Estimates, from a fitted model

For each compound: ML-estimated fundamental gap [electron-volts]; ML-estimated formation enthalpy [eV/atom]; ML-estimated T_m [K]
MnSe0.97Te0.03, 2.98 -0.82 1600
LaO6Sr2Ta, 4.58 -3.43 2600
TlAl3N4O12, 4.07 -1.30 720
K4Sn2Sb2P, 0.82 -0.45 870
CsAl0.9Ga0.1Se2, 3.28 -1.39 1100
Fe2CoCuP2O9, 1.89 -1.96 1300
Er0.7In3.3Se3, 0.87 -0.80 1100
Ba1.92Ca0.08NiWO6, 3.20 -2.63 2200
MgAg8Se5, 0.77 -0.31 1100
TaHN2, 2.24 -0.74 1500
K2Hg(SeO3)2, 3.76 -1.27 810
Y3GaSe6 (Cmc2_1, orthorhombic), 2.09 -1.78 1500
PdI1.8Br0.2O6, 1.54 -0.34 650
SSiZn, 2.06 -0.58 1300
GaSbO3, 3.49 -1.83 1200
ZnHg2S3, 1.34 -0.48 1200
SnAlLaO4, 3.28 -2.98 1500
SrSc6Ge2S14, 2.04 -1.73 1500
YbMg2Bi1.97Sb0.03, 0.23 -0.62 1200
Sn0.1Pb0.9Se0.9S0.1, 0.16 -0.48 1200
Cu2La0.1Ca0.9MoO6, 2.30 -1.88 1400
Hg4LiGa5S12, 2.54 -0.71 1100
Cr2(SeO3)3, 2.99 -1.42 1100
NbSCl3, 1.90 -1.31 580
Sr0.01Eu1.99FeGe2S6O, 2.03 -1.39 1300
Cs3Bi0.94Sb1.06Br9, 2.38 -1.31 930
KSn2As3, 0.75 -0.29 860
ZnCu1.6Tl0.4SnSe4, 1.06 -0.48 1000
Cs4BiSb0.8P0.2Br12, 2.34 -1.31 870
Cs(GeSe2)2, 2.00 -0.66 840
HfSiPb2O6, 3.58 -2.53 1500
Ge2.9Si0.1Co10O16 (R-3m, rhombohedral), 3.01 -1.56 1800